Properties predicted by machine learning for known or invented materials (not simulated directly)

We ran ML-HSE06+SOC on Al0.1875Ga0.8125P/Al0.25Ga0.75As0.25P0.75 on AlAs(001) (remark: this method failed a lab check) and found that its electron barrier from the first layer into the second is 0.10 eV.

When Na4PbCl6 (#63) is calculated with ML-DFT-HSE06, the estimated band gap is 5.12 eV.

When the junction between CaSnO3 and LaAlxSc1−xO3 (x = 0.5) on a (001) SrTiO3 substrate is calculated with an ML model of a dielectric-dependent hybrid+SOC (remark: this method failed a lab check), the hole barrier from the first layer into the second is -0.76 eV.

When the (001) surface of LuSc2N2 (Immm) is calculated with ML-DFT-r2SCAN, the work function is 2.85 eV.

When Se_Ba in Sc4BaSe7 (#7) is calculated with ML-r2SCAN+rVV10 with HSE06 band edges (remark: further charges may be stable), the transition level above valence band (+1/0) is 0.18 eV.

We ran ML-r2SCAN+rVV10 with HSE06 band edges on WS2(0001) covered by Ni(110) (remark: this method failed a lab check) and found that its electron barrier is 0.65 eV.

When P_Si in Sr2InSiP (#11) is calculated with ML-DD-RSH-CAM (remark: further charges may be stable), the transition level above valence band (+1/0) is 0.48 eV.

We ran ML-r2SCAN with HSE06 band edges on Cd_Ga in CuGa3As2Se2 (#115) (in the growth that favours it most) (remark: further charges may be stable) and found that its formation energy with Fermi level in mid gap is 0.52 eV.

We ran ML-r2SCAN+rVV10 on Ba5PdZn2 (I4/mcm) and found that its shear modulus is 6.7 GPa.

We ran ML-DFT-HSE06 on Mn6Al3Cu3Ni8O28 (#4) and found that its estimated band gap is 1.76 eV.

When C14H14B2N2CoSr8S4 (#2) is calculated with ML-r2SCAN+rVV10, the hole mass is 8.2 m_e.

We ran ML-r2SCAN+rVV10 on Si₀.₄₆Ca₀.₃₆B₀.₁₈Ox glass (remark: a learned potential made the glass) and found that its Young's modulus is 63 GPa.

When Sn5YAs3 (#71) is calculated with ML-DFT-r2SCAN, the bulk modulus is 58 GPa.

We ran ML-r2SCAN with HSE06's shift on non-crystalline Te17.9In12.4Bi6.2O63.6 (remark: a learned potential made the glass; this method failed a lab check) and found that its estimated Tauc gap is 3.58 eV.

We ran ML-DFT-r2SCAN on Pd2Cu8AgAu13 (#99) and found that its estimated band gap is 0.00 eV.

When CsNaCdCl4 (#11) (carriers: holes) is calculated with ML-HSE06 with spin-orbit coupling where it matters, averaged at 300 K, over all directions, the mean hole mass in HSE06 is 1.78 mₑ.

When Ti4Bi2Te3PRh5 (#75) is calculated with ML-DFT-r2SCAN, the hole mass is 0.96 m_e.

We ran ML-DFT-r2SCAN on non-crystalline Si–Sc–Ta–O–N (31.3 at.% Si, 3.7 at.% Sc, 1.8 at.% Ta, 44.2 at.% O and 19 at.% N) (remark: a learned potential made the glass) and found that its formation energy is -2.33 eV/atom.

When Rb4TlY3O8 (#166) is calculated with ML-r2SCAN+U, the shear modulus is 45.7 GPa.

We ran ML-DFT-HSE06 on Ca2MoN3 (#2) and found that its estimated band gap is 1.81 eV.

When CrB on CdS(10-10) is calculated with ML-r2SCAN with HSE06 band edges (remark: this method failed a lab check), the electron barrier is 0.11 eV.

We ran ML-r2SCAN+rVV10 with HSE06 band edges on cubic ZnS(110) covered by FeCo(110), lattice match 3 (remark: this method failed a lab check) and found that its electron barrier is 0.94 eV.

When V_O^{0} in 1:2 ordered perovskite Ba3CaTa2O9 (O-rich) is calculated with ML-DFT-r2SCAN, the defect formation energy is 6.81 eV.

When the RbLaSe2(10-14)/CuInS2(101) interface is calculated with ML-r2SCAN+rVV10 with HSE06 band edges, the valence offset (film less substrate) is -0.38 eV.